Machine-learning estimates for materials that may not exist (not calculations)

stack with a mixed oxide of lutetium (50%) and tungsten (50%) between amorphous SiO₂ and amorphous HfO₂ / ML-r²SCAN (remark: a learned potential made the glass; this method failed a lab check; the HfO2 is largely crystalline) / threshold shift: -0.099 V
Hf₃NiSb₇ (100) surface [Pnma] / ML-RPBE / adsorption energy of HCOO by RPBE: -2.20 eV
Pb(001)/MgF₂(100) interface / ML-r2SCAN+rVV10 with HSE06 band edges / electron barrier: 1.88 eV
Mo₂As₂O₁₁ [Cm] / ML-r2SCAN+U / formation energy: -1.59 eV per atom
Ca5GeBi2 [Pnma], interstitial Ca / ML-HSE (remark: further charges may be stable) / transition level above valence band (+1/0): 0.69 eV
PtOI₂ (010) surface [Pca2₁], from the bulk band edges / ML-HSE / ionization energy: 6.06 eV
NiPt₃S₄ [P4₂/m], neutral missing sulfur atom (V(S)), S-rich / ML-r²SCAN / formation energy: 3.61 eV
K2Rb2IrO4 [C2/m] / ML-HSE / estimated band gap: 2.32 eV
amorphous Si₀.₅₈B₀.₁₈Y₀.₁₂Al₀.₁₂O₁.₇₉ / ML-r2SCAN+rVV10 (remark: a learned potential made the glass) / Young's modulus: 65 GPa
face-centered cubic Zn, isolated V solute atom / ML-r²SCAN / heat of solution from its element: 0.21 eV
Zr4GaC2Sb [P-6m2], (10-12) surface / ML-RPBE / adsorption energy of H by RPBE: -0.90 eV
Pt host with Te solute at T = 550 K / ML-r²SCAN / free energy of segregation to grain boundaries: -0.77 eV
Ca₇MgAg₁₆Sn₈Se₃₂ [I-4], missing calcium atom (V(Ca)) / ML-HSE (remark: further charges may be stable) / transition level above valence band (0/-1): 0.38 eV
Rh [Pm-3n], isolated As solute atom / ML-r²SCAN / heat of solution from its element: -0.36 eV
Sr₂OsH₆ [Fm-3m] / ML-r²SCAN / shear modulus: 33.6 GPa
BaHf₄N₈ [R-3m] / ML-HSE / estimated band gap: 0.39 eV
Zn3Sn4Te2 [P-1] / ML-r2SCAN, quasi-harmonic to first order / mean linear thermal expansion at 300 K by r2SCAN: 12.6 10⁻⁶/K
InAl₄As₅ (210) surface [I-4] / ML-r²SCAN / ionization energy: 5.54 eV
La2CuSrO5 [C2/m] / ML-r2SCAN+U / estimated band gap: 1.92 eV
amorphous Zr₀.₅₅Hf₀.₂₅La₀.₂O₁.₉ / ML-r2SCAN with HSE06's shift (remark: a learned potential made the glass; this method failed a lab check) / estimated Tauc gap: 5.22 eV
BaVTcO₇ [P-1] / ML-r2SCAN+U+rVV10 / shear modulus: 17.7 GPa
Li₃NbO₃ [Pnma], missing oxygen atom (V(O)) / ML-HSE (remark: further charges may be stable) / transition level above valence band (+1/0): 0.70 eV
Nb4Si3 [Pnma], Nb and Si on each other's sites, charge: 0 / ML-r²SCAN / energy to exchange two nearby atoms: 3.56 eV
CsLiZnSe₂ [I-4m2] / ML-r²SCAN / estimated band gap: 2.52 eV